ML-r2SCAN gives amorphous Si78Y12Al10 oxide (remark: a learned potential made the glass) a formation energy per atom (ΔEf) of -3.03 eV/atom.

ML-r2SCAN+D3 gives a-As16Mg15Se21Te48 (remark: a learned potential made the glass) a formation energy per atom (ΔEf) of -0.19 eV/atom.

ML-r2SCAN gives amorphous 91SiO2–9TiO2 (mol%) (remark: a learned potential made the glass) a formation energy per atom (ΔEf) of -2.93 eV/atom.

ML-r2SCAN predicts that a-Si0.83Ti0.17O2 (remark: a learned potential made the glass) has a formation energy per atom (ΔEf) of -2.94 eV/atom.